compound & theory & remark & valence offset (film less substrate) [eV] \\
\hline
HoNiSb (110)/InGaSb$_{2}$ (100) [zincblende (110)] heterojunction & ML-r2SCAN+rVV10 with HSE06 band edges & 4f levels left out & 0.19 \\
MgV$_{2}$O$_{6}$ (001)/ZnSnF$_{6}$ (01$\bar{1}$2) heterojunction & ML-r2SCAN+rVV10 with HSE06 band edges & - & 2.98 \\
Ba$_{4}$As$_{2}$O (001)/HfO$_{2}$ (010) [Pbca] heterojunction & ML-r2SCAN+rVV10 with HSE06 band edges & - & 3.77 \\
OsSi (100)/tetragonal GeO$_{2}$ (100) heterojunction & ML-r2SCAN+rVV10 with HSE06 band edges & - & 3.56 \\
SiO$_{2}$ (001) [I$\bar{4}$2d]/MnPS$_{3}$ (001) heterojunction & ML-r2SCAN+rVV10 with HSE06 band edges & - & -3.13 \\
Th$_{2}$N$_{2}$Te (102)/P (010) heterojunction & ML-r2SCAN+rVV10 with HSE06 band edges & - & 0.14 \\
K$_{2}$Pt (111)/CuGaS$_{2}$ (101) heterojunction & ML-r2SCAN+rVV10 with HSE06 band edges & - & 0.79 \\
Ag$_{2}$SiO$_{3}$ (001)/SrZnF$_{4}$ (001) heterojunction & ML-r2SCAN+rVV10 with HSE06 band edges & - & 3.43 \\
AgInS$_{2}$ (101)/K$_{3}$AuO (110) heterojunction & ML-r2SCAN+rVV10 with HSE06 band edges & - & -1.07 \\
MoO$_{3}$ (100)/Ga$_{2}$AsP (001) [zincblende (100)] heterojunction & ML-r2SCAN+rVV10 with HSE06 band edges & - & -2.69 \\
ZnSe (110)/CaGeN$_{2}$ (110) heterojunction & ML-r2SCAN+rVV10 with HSE06 band edges & - & 0.46 \\
OsSi (110)/tetragonal HfO$_{2}$ (001) heterojunction & ML-r2SCAN+rVV10 with HSE06 band edges & - & 4.48 \\
Pnma YScO3(110) on P213 ZrOS(110) & ML-r2SCAN+rVV10 with HSE06 band edges & - & -1.19 \\
MgAl$_{2}$Se$_{4}$ (0001)/TcP$_{3}$ (100) heterojunction & ML-r2SCAN+rVV10 with HSE06 band edges & - & -0.09 \\
RbAu (110)/AlP (110) heterojunction & ML-r2SCAN+rVV10 with HSE06 band edges & - & 0.88 \\
SrF$_{2}$ (111)/KCuO$_{2}$ (010) heterojunction & ML-r2SCAN+rVV10 with HSE06 band edges & - & -4.45 \\
trigonal Si$_{3}$N$_{4}$ (10$\bar{1}$0)/trigonal SiO$_{2}$ (10$\bar{1}$0) heterojunction & ML-r2SCAN+rVV10 with HSE06 band edges & - & 2.47 \\
Cmcm AgCuS(010) on P-3m1 HfS2(0001) & ML-r2SCAN+rVV10 with HSE06 band edges & - & 0.79 \\
Pbcm CaNb2O4(100) on Cmc21 Ge2ON2(110) & ML-r2SCAN+rVV10 with HSE06 band edges & - & 3.13 \\
Ag$_{2}$GeS$_{3}$ (010)/ZnF$_{2}$ (100) heterojunction & ML-r2SCAN+rVV10 with HSE06 band edges & - & 3.99 \\
CdTe (111)B/KBr (100) heterojunction & ML-r2SCAN+rVV10 with HSE06 band edges & - & 2.15 \\
BaAgSb (0001)/Y$_{2}$Ge$_{2}$O$_{7}$ (001) heterojunction & ML-r2SCAN+rVV10 with HSE06 band edges & - & 5.25 \\
Bi$_{2}$Se$_{3}$O$_{10}$ (100)/SrTe (100) heterojunction & ML-r2SCAN+rVV10 with HSE06 band edges & - & -3.27 \\
trigonal GeO$_{2}$ (01$\bar{1}$1)/Ta$_{2}$O$_{5}$ (111) heterojunction & ML-r2SCAN+rVV10 with HSE06 band edges & - & -0.90 \\
P63/mmc Li3P(0001) on Fm-3m SrO(100) & ML-r2SCAN+rVV10 with HSE06 band edges & - & 2.33 \\
P2/c ZnWO4(110) on Pm-3m Na3OCl(110) & ML-r2SCAN+rVV10 with HSE06 band edges & - & -3.17 \\
monoclinic Al$_{2}$O$_{3}$ (100)/MgBe$_{2}$N$_{2}$ (0001) heterojunction & ML-r2SCAN+rVV10 with HSE06 band edges & - & -2.72 \\
Al$_{5}$C$_{3}$N (0001)/La$_{4}$O$_{4}$Se$_{3}$ (100) heterojunction & ML-r2SCAN+rVV10 with HSE06 band edges & - & 0.64 \\
NaYS$_{2}$ (0001)/LuN (100) heterojunction & ML-r2SCAN+rVV10 with HSE06 band edges & - & -1.30 \\
C2/c PrNbO4(010) on P63mc AlN(11-20) & ML-r2SCAN+rVV10 with HSE06 band edges & 4f levels left out & -1.34 \\
CuInSe$_{2}$ (101)/Cu$_{2}$CdSnTe$_{4}$ (101) heterojunction & ML-r2SCAN+rVV10 with HSE06 band edges & - & -0.34 \\
RbTbS$_{2}$ (10$\bar{1}$1)/RbTmS$_{2}$ (10$\bar{1}$4) heterojunction & ML-r2SCAN+rVV10 with HSE06 band edges & 4f levels left out & -0.27 \\